amorphous In59Si25Sn16 oxide
functional: ML-r2SCAN+rVV10
remark: a learned potential made the glass
formation energy: -2.1 eV per atom

KNaGe3PdSe8 [C2/m]
functional: ML-r2SCAN meta-GGA
optical dielectric constant calculated with r2SCAN: 5.9